Surrogate-model predictions

Compound; System; Method; Fixed-charge binding energy for As_O(-1) + F_O(-1) → As_O–F_O(-2) [eV]
polar orthorhombic HfO2; fluorine in place of one oxygen atom beside substitutional arsenic on the oxygen sublattice; surrogate HSE06; 0.59